| crystal | space group | theory | remark | result |
|---|---|---|---|---|
| film of W2B on Ga2AsSb(001) | - | ML-r²SCAN | - | interface energy 1.92 J/m² |
| C7H7Cl2NO2S | #2 | ML-r2SCAN+rVV10 | - | formation energy -0.25 eV/atom |
| Mg2AuGa2 | #12 | ML-r²SCAN | - | predicted band gap 0.00 eV |
| film of YNi on diamond(100) | - | ML-r²SCAN | - | interface energy 2.87 J/m² |
| film of NbH2 on InAlAs2(001) | - | ML-r²SCAN | - | interface energy 0.99 J/m² |
| C5H7P3O3 | #14 | ML-HSE | - | predicted band gap 5.54 eV |
| beta-Se2Br2 | - | ML-r2SCAN+rVV10 | - | hole mass 2.01 m_e |
| CdCu7O8 | #81 | ML-r2SCAN+rVV10 | without LO-TO splitting | highest zone-center phonon 609 cm-1 |
| AgTaF6(110) covered by fcc Co(111) | - | ML-r2SCAN+rVV10 | this method failed a lab check | work of separation 0.87 J/m² |
| amorphous Si85La15 oxynitride with 19% N | - | ML-r²SCAN | a learned potential made the glass | static dielectric constant 7.5 |
| Zn2Cu6SnPd3 | P21 | ML-r²SCAN | without LO-TO splitting | highest zone-center phonon 235 cm-1 |
| Cs10Ge4Te3 | P-42m | ML-r²SCAN | - | electronic permittivity by r2SCAN 4.68 |
| PdAs2 on ZnO(000-1) | - | ML-r2SCAN with HSE06 band edges | this method failed a lab check | electron barrier 1.00 eV |
| film of NbCrN on Si(100) | - | ML-r²SCAN | - | interface energy 0.71 J/m² |
| Mg3Sb2(0001)/hexagonal CdSe(10-10) heterointerface | - | ML-r2SCAN+rVV10 with HSE06 band edges | - | valence offset (film less substrate) 1.43 eV |
| AlN(11-20)/Rb2TeCl6(100) heterointerface, coincidence cell 2 | - | ML-r2SCAN+rVV10 with HSE06 band edges | - | valence offset (film less substrate) 0.77 eV |